Estimated by a model fitted to DFT

We ran surrogate DFT-HSE06 on Fe on Ga's site next to Si on Sb's site in zinc-blende GaSb in F-43m and found that its pairing energy (isolated defects minus complex) for Fe_Ga¹⁻ + Si_Sb¹⁻ + h⁺ → (Fe_Ga-Si_Sb)¹⁻ is -0.11 eV.

We ran ML-DFT-HSE06 on arsenic incorporated on the carbon sublattice neighboring antimony incorporated on the carbon sublattice (As_C–Sb_C) in 4H-SiC in P6₃mc, hexagonal and found that its pairing energy (isolated defects minus complex) for As_C¹⁺ + Sb_C¹⁺ + 2 e⁻ → (As_C-Sb_C)⁰ is -0.49 eV.

When arsenic incorporated on the aluminum sublattice neighboring silicon incorporated on the aluminum sublattice (As_Al–Si_Al) in theta-Al₂O₃ is calculated with ML-predicted DFT-HSE06, the pairing energy (isolated defects minus complex) for Fermi energy at the conduction band edge is 0.55 eV.

We ran estimated DFT-HSE06 on Ni on Ga's site next to interstitial Ga in wurtzite GaN in P63mc and found that its pairing energy (isolated defects minus complex) for Fermi energy at the valence band edge is 1.64 eV.

When nitrogen incorporated on the arsenic sublattice neighboring zirconium incorporated on the gallium sublattice (N_As–Zr_Ga) in zinc-blende GaAs is calculated with surrogate DFT-HSE06, the pairing energy (isolated defects minus complex) for N_As⁰ + Zr_Ga¹⁺ → (N_As-Zr_Ga)¹⁺ is 0.27 eV.

When lithium incorporated on the aluminum sublattice neighboring lithium at an interstitial site (Li_Al–Liᵢ) in wurtzite AlN in P6₃mc, hexagonal is calculated with surrogate DFT-HSE06, the pairing energy (isolated defects minus complex) for Fermi energy at the conduction band edge is 1.85 eV.

We ran ML-DFT-HSE06 on Ge on Zn's site next to Sb on Zn's site in wurtzite ZnO in P63mc and found that its pairing energy (isolated defects minus complex) for neutral defects is 0.27 eV.

We ran ML-predicted DFT-HSE06 on indium incorporated on the boron sublattice neighboring a nitrogen-on-boron antisite defect (In_B–N_B) in h-BN and found that its pairing energy (isolated defects minus complex) for In_B¹⁻ + N_B⁰ → (In_B-N_B)¹⁻ is 1.58 eV.

When hafnium incorporated on the yttrium sublattice neighboring zinc incorporated on the yttrium sublattice (Hf_Y–Zn_Y) in cubic Y₂O₃ in Ia-3, cubic is calculated with surrogate DFT-HSE06, the pairing energy (isolated defects minus complex) for Hf_Y¹⁺ + Zn_Y⁰ → (Hf_Y-Zn_Y)¹⁺ is 0.28 eV.

When aluminum incorporated on the hafnium sublattice neighboring iodine incorporated on the oxygen sublattice (Al_Hf–I_O) in polar orthorhombic HfO₂ in Pca2₁, orthorhombic is calculated with ML-estimated DFT-HSE06, the pairing energy (isolated defects minus complex) for neutral defects is 5.89 eV.

We ran ML-DFT-HSE06 on calcium incorporated on the titanium sublattice neighboring silicon incorporated on the titanium sublattice (Ca_Ti–Si_Ti) in anatase TiO₂ and found that its pairing energy (isolated defects minus complex) for Ca_Ti⁰ + Si_Ti⁰ → (Ca_Ti-Si_Ti)⁰ is 0.7 eV.

We ran ML-DFT-HSE06 on chlorine at a substitutional site neighboring sodium at an interstitial site (Cl_Ge–Naᵢ) in diamond-cubic Ge in Fd-3m, cubic and found that its pairing energy (isolated defects minus complex) for Cl_Ge¹⁻ + Naᵢ¹⁺ → (Cl_Ge-Naᵢ)⁰ is 1.01 eV.

We ran ML-estimated DFT-HSE06 on C on F's site next to Nb on Ca's site in CaF2 in Fm-3m and found that its pairing energy (isolated defects minus complex) for Fermi energy at mid-gap is 2.44 eV.

We ran ML-predicted DFT-HSE06 on As on S's site next to F on S's site in 2H-WS2 in P63/mmc and found that its pairing energy (isolated defects minus complex) for Fermi energy at mid-gap is 0.6 eV.

When an arsenic-on-boron antisite defect neighboring nickel at an interstitial site (As_B–Niᵢ) in c-BAs is calculated with ML-estimated DFT-HSE06, the pairing energy (isolated defects minus complex) for As_B¹⁺ + Niᵢ⁰ → (As_B-Niᵢ)¹⁺ is 0.16 eV.

When carbon incorporated on the oxygen sublattice neighboring carbon incorporated on the oxygen sublattice (C_O–C_O) in A-La₂O₃ is calculated with estimated DFT-HSE06, the pairing energy (isolated defects minus complex) for C_O⁴⁺ + C_O⁴⁺ → (C_O-C_O)⁸⁺ is -1.14 eV.

We ran ML-estimated DFT-HSE06 on vanadium at a substitutional site neighboring lithium at an interstitial site in Si-I and found that its pairing energy (isolated defects minus complex) for vanadium_Si¹⁻ + Liᵢ¹⁺ → (vanadium_Si-Liᵢ)⁰ is 0.79 eV.

When germanium incorporated on the beryllium sublattice neighboring silicon incorporated on the oxygen sublattice (Ge_Be–Si_O) in wurtzite BeO in P6₃mc, hexagonal is calculated with ML-DFT-HSE06, the pairing energy (isolated defects minus complex) for neutral defects is 5.75 eV.

When aluminum incorporated on the indium sublattice neighboring hafnium incorporated on the zinc sublattice (Al_In–Hf_Zn) in InGaZnO₄ in P2/m, monoclinic (ordered mixed crystal) is calculated with ML-DFT-HSE06, the pairing energy (isolated defects minus complex) for Al_In⁰ + Hf_Zn²⁺ → (Al_In-Hf_Zn)²⁺ is 0.14 eV.

We ran estimated DFT-HSE06 on molybdenum incorporated on the gallium sublattice neighboring an oxygen interstitial (Mo_Ga–Oᵢ) in beta-Ga₂O₃ and found that its pairing energy (isolated defects minus complex) for Mo_Ga²⁺ + Oᵢ¹⁺ → (Mo_Ga-Oᵢ)³⁺ is -0.04 eV.

We ran ML-predicted DFT-HSE06 on lithium incorporated on the silicon sublattice neighboring sodium incorporated on the silicon sublattice (Li_Si–Na_Si) in beta-Si₃N₄ in P6₃/m, hexagonal and found that its pairing energy (isolated defects minus complex) for Li_Si¹⁻ + Na_Si¹⁻ → (Li_Si-Na_Si)²⁻ is 1.61 eV.

We ran ML-estimated DFT-HSE06 on B on W's site next to S on Se's site in 2H-WSe2 in P63/mmc and found that its pairing energy (isolated defects minus complex) for B_W³⁻ + S_Se⁰ → (B_W-S_Se)³⁻ is -0.01 eV.

When calcium incorporated on the zinc sublattice neighboring manganese at an interstitial site (Ca_Zn–Mnᵢ) in zinc-blende ZnSe in F-43m, cubic is calculated with ML-estimated DFT-HSE06, the pairing energy (isolated defects minus complex) for Fermi energy at the conduction band edge is 0.18 eV.

When bromine incorporated on the tellurium sublattice neighboring titanium incorporated on the cadmium sublattice (Br_Te–Ti_Cd) in cubic CdTe is calculated with estimated DFT-HSE06, the pairing energy (isolated defects minus complex) for Br_Te¹⁺ + Ti_Cd¹⁺ → (Br_Te-Ti_Cd)²⁺ is -0.17 eV.

When I on O's site next to Sn on Si's site in α-quartz SiO2 in P3221 is calculated with estimated DFT-HSE06, the pairing energy (isolated defects minus complex) for Fermi energy at mid-gap is 0.56 eV.

When tin at a substitutional site neighboring manganese at an interstitial site (Sn_C–Mnᵢ) in C in Fd-3m, cubic is calculated with ML-DFT-HSE06, the pairing energy (isolated defects minus complex) for Fermi energy at mid-gap is 0.72 eV.

We ran ML-predicted DFT-HSE06 on Si on In's site next to interstitial Be in CuAu-I ordered InGaAs2 in P-4m2 (an ordered alloy) and found that its pairing energy (isolated defects minus complex) for Fermi energy at mid-gap is -0.65 eV.

When gallium incorporated on the oxygen sublattice neighboring beryllium at an interstitial site (Ga_O–Beᵢ) in baddeleyite (ZrO₂) is calculated with ML-DFT-HSE06, the pairing energy (isolated defects minus complex) for Ga_O⁰ + Beᵢ²⁺ → (Ga_O-Beᵢ)²⁺ is 0.63 eV.

When fluorine incorporated on the oxygen sublattice neighboring potassium incorporated on the zirconium sublattice (F_O–K_Zr) in ordered Hf₀.₅Zr₀.₅O₂ in Pc, monoclinic (ordered mixed crystal) is calculated with estimated DFT-HSE06, the pairing energy (isolated defects minus complex) for F_O¹⁺ + K_Zr¹⁻ → (F_O-K_Zr)⁰ is 0.88 eV.

We ran ML-DFT-HSE06 on gallium incorporated on the tin sublattice neighboring cobalt at an interstitial site (Ga_Sn–Coᵢ) in α-SnO and found that its pairing energy (isolated defects minus complex) for Ga_Sn¹⁻ + Coᵢ²⁺ → (Ga_Sn-Coᵢ)¹⁺ is 0.87 eV.

When In on Ge's site next to interstitial Mn in rutile GeO2 in P42/mnm is calculated with ML-DFT-HSE06, the pairing energy (isolated defects minus complex) for Fermi energy at the valence band edge is 1.48 eV.

We ran estimated DFT-HSE06 on Zn on Sn's site next to interstitial C in rutile SnO2 in P42/mnm and found that its pairing energy (isolated defects minus complex) for Fermi energy at the conduction band edge is 2.56 eV.